Approximate values from a learned model (not simulated directly).

ML-r²SCAN+rVV10 run on a-ZrAlSiOx (Zr:Al:Si = 42:39:19) (remark: a learned potential made the glass) finished: Young's modulus = 125 GPa
ML-r²SCAN with HSE06 band edges run on BaGa2Si2O8 [#14], point defect Si_O (remark: further charges may be stable) finished: transition level above valence band (+1/0) = 3.5 eV
ML-r²SCAN with hybrid band edges run on 4H-SiC channel with an amorphous Hf0.8Mg0.2O1.1N0.47 dielectric (remark: a learned potential made the glass; this method failed a lab check) finished: electron barrier = 0.2 eV
ML-r²SCAN+D4 run on rhombohedral SnTe, (01-15) facet finished: surface energy = 0.3 J/m2
ML-r²SCAN run on GaP [#186], Ga–P antisite pair, charge: 0 finished: energy to exchange two nearby atoms = 2.9 eV
ML-r²SCAN run on amorphous SiO2/HfO2 gate stack with 75% Be–25% Ge oxide dipole layer (remark: a learned potential made the glass; this method failed a lab check; the HfO2 is largely crystalline) finished: threshold shift = 0.13 V
ML-r²SCAN run on NaNi2GaO4 [#121] finished: energy of formation = -1.5 eV/atom
ML-r²SCAN+rVV10 run on B-terminated Mo2B(001) with a Na(110) overlayer (remark: this method failed a lab check) finished: work of separation = 1.5 J/m²
ML-r²SCAN with HSE06 band edges run on Ca2(SO4)(OH)2 [#15], point defect V_H (remark: further charges may be stable) finished: transition level above valence band (0/-1) = 2.2 eV
ML-r²SCAN run on Cr2MgN [#63] finished: predicted band gap = 0.0 eV
ML-r²SCAN run on Sr2PtIrO6 [#87], 300 K finished: isotopically pure lattice thermal conductivity = 5 W/(m K)
ML-r²SCAN+rVV10 run on a-Ti–Si–Se (41 at.% Ti, 41 at.% Si and 18 at.% Se) (remark: a learned potential made the glass) finished: Young's modulus = 112 GPa